# Properties predicted by machine learning for materials that may not exist (not simulated directly)

When Nd1 O3 V1 (space group P2) is calculated with ML-r2SCAN+U, the longitudinal sound speed is 6.6 km/s.
When Ag21 Cu15 Mn14 Ni1 (space group F4̄3m) is calculated with ML-r²SCAN, the longitudinal sound speed is 4.2 km/s.